ScAl3O6 (Pbcn), (100) surface | ML-r2SCAN | half the trace of the surface stress tensor (tensile positive): -1.28 N/m
Ti2MgB2(110) (Cmmm) | ML-r2SCAN | half the trace of the surface stress tensor (tensile positive): 1.38 N/m
Au3YSb2(001) (I4/mmm) | ML-r2SCAN | half the trace of the surface stress tensor (tensile positive): 0.63 N/m
Al5In3Ga5Re18Sb8As41(1-10) (P1) | ML-r2SCAN | half the trace of the surface stress tensor (tensile positive): 0.97 N/m
ZrSi2 (Pmmn), (001) surface | ML-r2SCAN | half the trace of the surface stress tensor (tensile positive): 1.33 N/m
Ba2PdMg10 (I4/mmm), (100) surface | ML-r2SCAN | half the trace of the surface stress tensor (tensile positive): 0.35 N/m
SrAgP(0001) (P6_3/mmc) | ML-r2SCAN | half the trace of the surface stress tensor (tensile positive): -0.05 N/m
SrGa2S4(023) (Cccm) | ML-r2SCAN | half the trace of the surface stress tensor (tensile positive): 0.61 N/m
Hf2Ti3As4(10-13) (P-3m1) | ML-r2SCAN | half the trace of the surface stress tensor (tensile positive): 1.60 N/m
Ag2ZnTiSe4(110) (Pmn2_1) | ML-r2SCAN+rVV10 | half the trace of the surface stress tensor (tensile positive): 0.16 N/m
Ba2FeRh2N2(110) (Cmce) | ML-r2SCAN | half the trace of the surface stress tensor (tensile positive): 0.72 N/m
La6As3GeS2 (C2/m), (100) surface | ML-r2SCAN+rVV10 | half the trace of the surface stress tensor (tensile positive): 0.88 N/m
ScSi6(100) (Pm-3m) | ML-r2SCAN | half the trace of the surface stress tensor (tensile positive): 0.98 N/m
Pd5Cu2Te(001) (I4/mmm) | ML-r2SCAN | half the trace of the surface stress tensor (tensile positive): 1.66 N/m
TlHoSe2(10-14) (R-3m) | ML-r2SCAN+rVV10 | half the trace of the surface stress tensor (tensile positive): 0.42 N/m
LaSbO4 (C2/c), (11-1) surface | ML-r2SCAN | half the trace of the surface stress tensor (tensile positive): 0.48 N/m
Sr7Os4La19(010) (C2/m) | ML-r2SCAN | half the trace of the surface stress tensor (tensile positive): 0.26 N/m
Mg3AlSn2(041) (Cmmm) | ML-r2SCAN | half the trace of the surface stress tensor (tensile positive): 1.29 N/m
KIn2F7(21-31) (P31m) | ML-r2SCAN | half the trace of the surface stress tensor (tensile positive): 0.62 N/m
Zn3CdSn6As2(010) (P-1) | ML-r2SCAN | half the trace of the surface stress tensor (tensile positive): 0.39 N/m
Tl6SeCl4(100) (P4/mnc) | ML-r2SCAN+rVV10 | half the trace of the surface stress tensor (tensile positive): 0.10 N/m
Ca3YO4(110) (Cmmm) | ML-r2SCAN+rVV10 | half the trace of the surface stress tensor (tensile positive): 0.54 N/m
BaZrIrSe6(0001) (P312) | ML-r2SCAN | half the trace of the surface stress tensor (tensile positive): -0.08 N/m
Ba2FeMoO6(121) (I4/m) | ML-r2SCAN | half the trace of the surface stress tensor (tensile positive): -0.21 N/m
LiFeV2O7(010) (P-1) | ML-r2SCAN+U | half the trace of the surface stress tensor (tensile positive): 0.80 N/m
NbV2S6 (C2/m), (001) surface | ML-r2SCAN+rVV10 | half the trace of the surface stress tensor (tensile positive): 0.11 N/m
Sc2Cu3Rh(10-12) (P6_3/mmc) | ML-r2SCAN | half the trace of the surface stress tensor (tensile positive): 1.54 N/m
MnPd5 (P2/m), (100) surface | ML-r2SCAN | half the trace of the surface stress tensor (tensile positive): 1.74 N/m
MnNi2Te6(001) (C2/m) | ML-r2SCAN | half the trace of the surface stress tensor (tensile positive): 0.52 N/m
Sr3Cu2O5 (Immm), (001) surface | ML-r2SCAN | half the trace of the surface stress tensor (tensile positive): 1.93 N/m
BaZnPbSb(103) (I4/mmm) | ML-r2SCAN | half the trace of the surface stress tensor (tensile positive): 0.44 N/m
ThPtPdBi2(010) (P2_1/m) | ML-r2SCAN+rVV10 | half the trace of the surface stress tensor (tensile positive): 1.57 N/m